Estimated by a model fitted to DFT

crystal & system & method & binding energy with pair and constituents neutral [eV] \\
\hline
wurtzite AlN & Lu on Al's site next to interstitial Co & ML-HSE06 & 0.51 \\